Machine-learning estimates for real and hypothetical materials.

formula	symmetry	case	method	remark	formation energy with the Fermi level at midgap [eV]
NaNiPaSe3	Cmcm	Cr at the Na position, in the growth that favours it most	ML-r2SCAN+rVV10 with HSE06 band edges	further charges may be stable	1.16
Sr4SbPO	I4mm	vacant Sb site, in the growth that favours it most	ML-r2SCAN+rVV10 with HSE06 band edges	further charges may be stable	0.25
Cu2HgGeS4	I-42m	Y at the Hg position, in the growth that favours it most	ML-r2SCAN with HSE06 band edges	further charges may be stable	1.18
Ba2LaBiO6	C2/m	Mg at the La position, in the growth that favours it most	ML-r2SCAN with HSE06 band edges	further charges may be stable	0.86
BiGaIr2S6	P21/m	Ti at the Ga position, in the growth that favours it most	ML-r2SCAN with HSE06 band edges	further charges may be stable	1.36
HgP2	Pna21	N on P's site, in the growth that favours it most	ML-r2SCAN with HSE06 band edges	further charges may be stable	1.91
AgCd2AlTe4	I-42m	Ti at the Al position, in the growth that favours it most	ML-r2SCAN+rVV10 with HSE06 band edges	further charges may be stable	1.05
ScB3S6	P63/m	O on S's site, in the growth that favours it most	ML-r2SCAN with HSE06 band edges	further charges may be stable	0.75